{"compound": "W2Ti4FeSi4N13", "space_group": "P-6m2", "method": "ML-DFT (r2SCAN)", "bulk modulus [GPa]": 132}
{"compound": "AlZnLaGe2", "space_group": "P3m1", "system": "(01-11)-oriented surface", "method": "ML-DFT (r2SCAN)", "work function [eV]": 3.78}
{"compound": "W3MoSe3S3O2", "space_group": "P-1", "method": "ML-r2SCAN and r2SCAN+rVV10", "electronic dielectric constant": 10.6}
{"compound": "monolayer PdS2 in contact with NbN (100)", "method": "ML-r2SCAN+rVV10 with HSE06 band edges", "remark": "this method failed a lab check", "φBn [eV]": 0.80}
{"compound": "InAs0.1875P0.8125/InAs heterojunction (substrate: InAs0.75P0.25(110))", "method": "ML-HSE06 with spin–orbit coupling", "remark": "this method failed a lab check", "band offset VBM(InAs0.1875P0.8125) − VBM(InAs) [eV]": -0.31}
{"compound": "amorphous Y43Sb30Al27 oxide", "method": "an ML model of a learned potential", "ρ [g/cm3]": 4.54}
{"compound": "Rb5SbO4F2", "space_group": "P-3m1", "method": "ML-hybrid DFT (HSE06)", "estimated E_gap [eV]": 3.91}
{"compound": "SnMgAg2S4", "space_group": "I-4", "system": "substitutional Al on the Sn site", "method": "ML-hybrid DFT (HSE06)", "remark": "further charges may be stable", "trap level Et − Ev (0/1−) [eV]": 0.16}
{"compound": "Sr2In12Be7", "space_group": "P-3", "method": "ML-DFT (r2SCAN)", "formation enthalpy [eV per atom]": -0.04}
{"compound": "film of rhombohedral MoS2 (0001) on orthorhombic Y3TaO7 (110)", "method": "ML-r2SCAN+rVV10 with HSE06 band edges", "band offset VBM(MoS2) − VBM(Y3TaO7) [eV]": 1.61}
{"compound": "ScW on amorphous ZrO2", "method": "ML-DFT (r2SCAN)", "remark": "a learned potential made the glass; this method failed a lab check", "effective metal work function [eV]": 3.59}
{"compound": "C34H22I6S14Zn4", "space_group": "P-1", "method": "ML-r2SCAN+rVV10", "shear modulus μ [GPa]": 5.5}